Estimates for ideal, clean interfaces

Within estimated r2SCAN+rVV10, P6/mmm YB2(10-10) on P63/mmc Ti2AlN(0001) is found to have a work of separation W_sep of 5.84 J/m^2.